Surrogate-model predictions

At the ML-estimated HSE06 level, diffusion of interstitial Pd in polar orthorhombic HfO<sub>2</sub> in #29 (singly positive) shows a migration barrier of 1.78 eV.

At the ML-estimated HSE06 level, a F–Mn defect pair (F<sub>i</sub>–Mn<sub>i</sub>) in 4H-SiC shows a binding energy E<sub>b</sub> (> 0 is attractive) for F<sub>i</sub><sup>-</sup> + Mn<sub>i</sub><sup>+</sup> -> (F<sub>i</sub>–Mn<sub>i</sub>)<sup>0</sup> of 1.15 eV.